crystal  method  remark  result
a-Si$_{0.8}$Ta$_{0.2}$O$_{2.1}$ on a gallium nitride substrate  ML-r2SCAN with hybrid band edges  a learned potential made the glass; this method failed a lab check  ΔE$_c$ (Si$_{0.8}$Ta$_{0.2}$O$_{2.1}$ relative to GaN) 2.84 eV
a-Si$_{0.9}$Lu$_{0.1}$O$_{1.95}$ on a 4H-SiC substrate  ML-r2SCAN with hybrid band edges  a learned potential made the glass; this method failed a lab check  ΔE$_c$ (Si$_{0.9}$Lu$_{0.1}$O$_{1.95}$ relative to 4H-SiC) 2.64 eV
a-Sc$_{0.9}$Si$_{0.1}$O$_{1.55}$ on a molybdenum disulfide monolayer substrate  ML-r2SCAN with hybrid band edges  a learned potential made the glass; this method failed a lab check  ΔE$_c$ (Sc$_{0.9}$Si$_{0.1}$O$_{1.55}$ relative to MoS$_2$) 2.80 eV
a-Ti$_{0.6}$Ca$_{0.4}$O$_{1.6}$ on a gallium nitride substrate  ML-r2SCAN with hybrid band edges  a learned potential made the glass; this method failed a lab check  ΔE$_c$ (Ti$_{0.6}$Ca$_{0.4}$O$_{1.6}$ relative to GaN) 1.20 eV
a-Sc$_{0.8}$Ta$_{0.2}$O$_{1.8}$N$_{0.2}$ on a 4H-SiC substrate  ML-r2SCAN with hybrid band edges  a learned potential made the glass; this method failed a lab check  ΔE$_c$ (Sc$_{0.8}$Ta$_{0.2}$O$_{1.8}$N$_{0.2}$ relative to 4H-SiC) 0.38 eV
amorphous Si0.8La0.2O1.9 on GaN  ML-r2SCAN with hybrid band edges  a learned potential made the glass; this method failed a lab check  ΔE$_c$ (Si$_{0.8}$La$_{0.2}$O$_{1.9}$ relative to GaN) 3.59 eV
a-Si$_{0.5}$Ti$_{0.5}$O$_{1.71}$N$_{0.19}$ on a 4H-SiC substrate  ML-r2SCAN with hybrid band edges  a learned potential made the glass; this method failed a lab check  ΔE$_c$ (Si$_{0.5}$Ti$_{0.5}$O$_{1.71}$N$_{0.19}$ relative to 4H-SiC) 0.48 eV
a-Ca$_2$Ta$_2$O$_7$ on a gallium nitride substrate  ML-r2SCAN with hybrid band edges  a learned potential made the glass; this method failed a lab check  ΔE$_c$ (Ca$_2$Ta$_2$O$_7$ relative to GaN) 1.82 eV
a-Sc$_2$Ti$_2$O$_7$ on a tungsten disulfide monolayer substrate  ML-r2SCAN with hybrid band edges  a learned potential made the glass; this method failed a lab check  ΔE$_c$ (Sc$_2$Ti$_2$O$_7$ relative to WS$_2$) 0.85 eV
a-Ba$_2$P$_2$O$_7$ on a tungsten disulfide monolayer substrate  ML-r2SCAN with hybrid band edges  a learned potential made the glass; this method failed a lab check  ΔE$_c$ (Ba$_2$P$_2$O$_7$ relative to WS$_2$) 3.38 eV
a-Al$_{0.8}$Ti$_{0.2}$O$_{1.16}$N$_{0.29}$ on an InGaAs$_2$ substrate  ML-r2SCAN with hybrid band edges  a learned potential made the glass; this method failed a lab check  ΔE$_c$ (Al$_{0.8}$Ti$_{0.2}$O$_{1.16}$N$_{0.29}$ relative to InGaAs$_2$) 2.16 eV
a-Hf$_{0.9}$Sn$_{0.1}$O$_{1.9}$ on a gallium nitride substrate  ML-r2SCAN with hybrid band edges  a learned potential made the glass; this method failed a lab check  ΔE$_c$ (Hf$_{0.9}$Sn$_{0.1}$O$_{1.9}$ relative to GaN) 1.28 eV